ZrNbRh6 (P63/mmc) was studied in ML-r2SCAN, where its B_0 equals 255 GPa.
a film of orthorhombic CaTi2O4(001) on rhombohedral Al2O3(0001) was studied in ML-r2SCAN+rVV10 with HSE06 band edges (remark: this method failed a lab check), where its Schottky barrier Φ_n equals 3.14 eV.
Within ML-HSE06, the LaTi2Ge4F21 (1 -1 0) surface (P1) (from the bulk band edges) is found to have an ionisation energy of 8.97 eV.
Within ML-r2SCAN+rVV10, Sb and Be on each other's sites in BeSi2Sb2 (Pmma) (charge: 0) is found to have a formation energy of a close antisite pair of 2.15 eV.